Provenance: each value below was estimated by a machine-learned model emulating the named method, and none was calculated or measured. Some random noise has been added.

ML-estimated HSE06 defect-pair binding energy (all species neutral, positive for attraction) for the first-neighbour pair formed by a single As atom replacing Si and substitutional N on the Ge site in SiGe: 1.85 eV.
The short answer is that the ML-estimated HSE06 pairwise binding energy for a single Be atom replacing Ge as a nearest neighbour of the S_i defect in SiGe (remark: all defects neutral) is 1.0 eV.
ML-estimated HSE06 binding energy (drop in energy from two distant neutral defects to one neutral pair) for Mo at an interstitial site as a nearest neighbour of As on the Ge sublattice in germanium: 0.6 eV.
Question: For Al occupying one Si site in the first coordination shell of the O-on-Si substitution in silicon, what is the binding energy (neutral pair relative to its separate neutral parts, positive if bound) in ML-estimated HSE06? Answer: about 1.81 eV.
For the 1NN complex of one Ta atom in an interstitial position with Ti at an interstitial site in germanium, ML-estimated HSE06 gives the binding energy (drop in energy from two distant neutral defects to one neutral pair) as 1.4 eV.
The pair binding strength (energy by which the neutral pair lies below its separate neutral constituents) for a single Ru atom replacing Ge immediately neighbouring Na occupying one Ge site in Ge (Fd-3m), according to ML-estimated HSE06, is 2.0 eV.
Note that the ML-estimated HSE06 pair stabilization energy (energy saved by combining two neutral defects into a neutral complex) for one Ag atom in an interstitial position and P occupying one Si site on neighbouring sites in SiGe (F-43m) is 0.45 eV.
System: a pair of adjacent defects in Si (Fd-3m) comprising an interstitial B atom and substitutional Ba; functional: ML-estimated HSE06; association energy (energy released on pairing, with all species neutral): about 3.4 eV.
The ML-estimated HSE06 number for the neutral complex binding energy of the Te_Si substitutional defect and the Sb_Si substitutional defect side by side in silicon is 0.13 eV.
